Surrogate-model predictions

{"compound": "CuAu-type As₂GaIn", "system": "Kᵢ-Nb_Ga, an ordered alloy", "method": "ML-estimated HSE", "binding energy (positive if they attract) (between neutral defects) [eV]": 0.2}
{"compound": "monoclinic HfO₂", "system": "W_Hf-Ta_Hf", "method": "ML-estimated HSE", "remark": "shallow levels aren't counted", "transition level above valence band (-1/-2) [eV]": 5.34}
{"compound": "4H-SiC", "space_group": "P63mc", "system": "F on C's site next to S on Si's site", "method": "surrogate HSE", "remark": "shallow levels aren't counted", "transition level above valence band (+3/+2) [eV]": 1}
{"compound": "beta-N₄Si₃", "system": "In_Si-Hf_Si", "method": "surrogate HSE", "binding energy (positive if they attract) (Hf_Si(-2) + In_Si(-1) → Hf_Si–In_Si(-3)) [eV]": -0.75}
{"compound": "alpha-Al₂O₃", "space_group": "R-3c", "system": "Zr_Al-Be_Al", "method": "surrogate HSE", "binding energy (positive if they attract) (Be_Al(-1) + Zr_Al(+1) → Be_Al–Zr_Al(0)) [eV]": 0.81}
{"compound": "zinc-blende ZnS", "space_group": "F-43m", "system": "Si on Zn's site next to interstitial Na", "method": "ML-HSE", "binding energy (positive if they attract) (Si_Zn(+2) + Na_i(+1) → Si_Zn–Na_i(+3)) [eV]": -0.93}
{"compound": "rutile O₂Sn", "space_group": "P4₂/mnm", "system": "Sb_Sn-Na_Sn", "method": "surrogate HSE", "remark": "shallow levels aren't counted", "transition level above valence band (+2/+1) [eV]": 0.1}
{"compound": "cubic diamond (C)", "system": "Kᵢ-Ga_C", "method": "surrogate HSE", "binding energy (positive if they attract) (Ga_C(-1) + K_i(+1) → Ga_C–K_i(0)) [eV]": 1.26}
{"compound": "wurtzite GaN", "space_group": "P6₃mc", "system": "Cᵢ-As_N", "method": "ML-estimated HSE", "remark": "shallow levels aren't counted", "transition level above valence band (0/-1) [eV]": 2.97}
{"compound": "InGaZnO4", "space_group": "P2/m", "system": "Ba on Zn's site next to Sn on In's site, an ordered alloy", "method": "surrogate HSE", "remark": "shallow levels aren't counted", "transition level above valence band (+2/+1) [eV]": 0.27}
{"compound": "hexagonal La₂O₃", "system": "Ca_La-Al_La", "method": "ML-HSE", "binding energy (positive if they attract) (Al_La(+1) + Ca_La(-1) → Al_La–Ca_La(0)) [eV]": 0.23}
{"compound": "monoclinic ZrO2", "space_group": "P21/c", "system": "Ba on Zr's site next to C on O's site", "method": "ML-estimated HSE", "remark": "shallow levels aren't counted", "transition level above valence band (-1/-2) [eV]": 3.43}